# room-temperature ML-estimated high-frequency dielectric constant for AgCdAs
value = '19.0'
# room-temperature ML-estimated volume per atom for GeMo₆S₈
value = '17.60 Å³/atom'